Crystal; Theory; Remark; Energy of formation (E_form) [eV/atom]
amorphous Sb14Ge69Se17; ML-r2SCAN+D3; a learned potential made the glass; -0.03
amorphous Si62Mg26La12 oxide; ML-r²SCAN; a learned potential made the glass; -3.03
amorphous Mg₁₇S₁₃Sb₇₀; ML-r2SCAN+D3; a learned potential made the glass; -0.33
amorphous Si₀.₆₅Ta₀.₃₄Al₀.₀₁OxNy (N/(N+O) = 0.31); ML-r²SCAN; a learned potential made the glass; -2.23
amorphous Si₀.₅₁Al₀.₃₉Sr₀.₁OxNy (N/(N+O) = 0.24); ML-r²SCAN; a learned potential made the glass; -2.55
amorphous Ge12Ga7S69Te12; ML-r2SCAN+D3; a learned potential made the glass; -0.15
amorphous Ge₁₆S₆₉Sb₁₅; ML-r2SCAN+D3; a learned potential made the glass; -0.20
amorphous Si12Sb12S76; ML-r2SCAN+D3; a learned potential made the glass; -0.24
amorphous As₄₅Ge₁₉Se₃₆; ML-r2SCAN+D3; a learned potential made the glass; -0.02
amorphous Si₀.₅₁La₀.₄₁Ta₀.₀₈O₁.₈₃₅; ML-r²SCAN; a learned potential made the glass; -3.29
amorphous Mg₀.₆₈Si₀.₁₇Al₀.₁₅O₁.₂₄₅; ML-r²SCAN; a learned potential made the glass; -2.91
amorphous Si₀.₅₉Al₀.₄₁OxNy (N/(N+O) = 0.27); ML-r²SCAN; a learned potential made the glass; -2.41
melt-quenched amorphous 47.6SrO–44.3SiO2–8.1La2O3 (mol%); ML-r²SCAN; a learned potential made the glass; -3.26
amorphous Ge₁₈Se₃₈Si₃₂Te₁₂; ML-r2SCAN+D3; a learned potential made the glass; -0.14
amorphous Si₀.₈₃Al₀.₁₃Sr₀.₀₄OxNy (N/(N+O) = 0.09); ML-r²SCAN; a learned potential made the glass; -2.75
amorphous Si₀.₇Y₀.₃OxNy (N/(N+O) = 0.09); ML-r²SCAN; a learned potential made the glass; -2.98